Estimated by a model fitted to DFT

crystal; case; theory; remark; result
α-quartz SiO2; Cd on Si's site next to Sb on Si's site; ML-estimated HSE06; shallow levels aren't counted; thermodynamic +1/0 level above the valence band 1.07 eV
SiGe, ordered as zinc blende (the real alloy is random); single Sn atom replacing Ge as a nearest neighbour of the Ge monovacancy; ML-estimated HSE06; shallow levels aren't counted; energy of the 0/-1 transition above the valence band top 0.54 eV